Surrogate-model predictions

[estimated r2SCAN+rVV10] Fm-3m nickel(111)/F-43m aluminum antimonide (110) (remark: this method failed a lab check: work of separation): W_sep = 2.26 J/m^2
[estimated r2SCAN+rVV10] Fm-3m palladium(100)/R-3m barium orthovanadate (0001) (remark: this method failed a lab check: work of separation): W_sep = 0.6 J/m^2